{"compound": "cubic gold(100) deposited on monoclinic gadolinium tantalate (001)", "method": "ML-r2SCAN+rVV10 with HSE06 band edges", "remark": "this method failed a lab check; 4f levels left out", "Schottky barrier Φn [eV]": 1.70}
{"compound": "PtAgAsS2", "space_group": "C2/m", "method": "ML-HSE06", "estimated band gap [eV]": 0.60}